Output of a DFT surrogate for materials that may not exist.

With ML-DFT-HSE06, we obtain for LaCrO2 (R-3m) a predicted direct gap Eg,dir with spin-orbit coupling included of 0.85 eV.